Output of a DFT surrogate for possibly hypothetical materials

When TmLiHPO₃ (space group C2) is calculated with ML-r2SCAN+rVV10, the vibrational Helmholtz free energy at 100 K is 95.0 meV atom⁻¹.

We ran ML-r2SCAN+rVV10 on Pb₃La₈SrO₁₆ (space group C2/m) and found that its vibrational Helmholtz free energy at 100 K is 40.8 meV atom⁻¹.